- TiSiNH glass (atomic ratio Ti:Si:N:H = 64:11:17:8, density 2.393 g/cm³): ML-r²SCAN+rVV10 (remark: a learned potential made the glass) Young's modulus 171 GPa
- In26.5Sc11.1Ge2O60.4 glass: ML-r²SCAN+rVV10 (remark: a learned potential made the glass) Young's modulus 113 GPa
- amorphous Sb16Ge10Se74: ML-r²SCAN+rVV10 (remark: a learned potential made the glass) Young's modulus 16 GPa
- Nb26.9Sc2.3O70.8 glass: ML-r²SCAN+rVV10 (remark: a learned potential made the glass) Young's modulus 68 GPa
- Zn15.2Ga12.1Mg8.7Hf7.4O56.7 glass: ML-r²SCAN+rVV10 (remark: a learned potential made the glass) Young's modulus 111 GPa
- amorphous Si59Co23Zr18 oxide: ML-r²SCAN+rVV10 (remark: a learned potential made the glass) Young's modulus 71 GPa
- amorphous Ni94Al6 oxynitride with 6% N: ML-r²SCAN+rVV10 (remark: a learned potential made the glass) Young's modulus 108 GPa
- amorphous Ge34Al32Ti28Nb6 oxide: ML-r²SCAN+rVV10 (remark: a learned potential made the glass) Young's modulus 96 GPa
- Nb19.8Hf10.2O70 glass: ML-r²SCAN+rVV10 (remark: a learned potential made the glass) Young's modulus 87 GPa
- Al11.4W10.8Ti7Ge2.5O68.4 glass: ML-r²SCAN+rVV10 (remark: a learned potential made the glass) Young's modulus 68 GPa
- Hf24.2Zr10.3Si2.2O43.7N19.7 glass: ML-r²SCAN+rVV10 (remark: a learned potential made the glass) Young's modulus 155 GPa
- SiTeSe glass (atomic ratio Si:Te:Se = 10:8:82): ML-r²SCAN+rVV10 (remark: a learned potential made the glass) Young's modulus 12 GPa
- Si23.7Te9.7O66.7 glass: ML-r²SCAN+rVV10 (remark: a learned potential made the glass) Young's modulus 56 GPa
- Si:H glass (35 at.% Si and 65 at.% H, density 2.033 g/cm³): ML-r²SCAN+rVV10 (remark: a learned potential made the glass) Young's modulus 67 GPa
- SiC:H glass (43 at.% Si, 48 at.% C and 9 at.% H, density 2.290 g/cm³): ML-r²SCAN+rVV10 (remark: a learned potential made the glass) Young's modulus 184 GPa
- SiC0.149 glass (density 2.368 g/cm³): ML-r²SCAN+rVV10 (remark: a learned potential made the glass) Young's modulus 131 GPa
- glassy CoNb (atomic ratio Co:Nb = 93:7): ML-r2SCAN (remark: a learned potential made the glass; the modulus is about 15% above a fully relaxed glass's) Young's modulus 161 GPa
- glassy NiWCoB (atomic ratio Ni:W:Co:B = 40:29:15:16): ML-r2SCAN (remark: a learned potential made the glass; the modulus is about 15% above a fully relaxed glass's) Young's modulus 185 GPa
- GeSbSe glass (atomic ratio Ge:Sb:Se = 16:22:62): ML-r²SCAN+rVV10 (remark: a learned potential made the glass) Young's modulus 17 GPa
- amorphous C97Al3 oxide: ML-r²SCAN+rVV10 (remark: a learned potential made the glass) Young's modulus 37 GPa
- FeSi glass (atomic ratio Fe:Si = 32:68, density 2.525 g/cm³): ML-r²SCAN+rVV10 (remark: a learned potential made the glass) Young's modulus 171 GPa
- Ti33.2B4.1O43.3N19.4 glass: ML-r²SCAN+rVV10 (remark: a learned potential made the glass) Young's modulus 149 GPa
- Si33.3Ca5.4O39.8N21.4 glass: ML-r²SCAN+rVV10 (remark: a learned potential made the glass) Young's modulus 115 GPa
- PNH glass (atomic ratio P:N:H = 64:32:4, density 2.609 g/cm³): ML-r²SCAN+rVV10 (remark: a learned potential made the glass) Young's modulus 135 GPa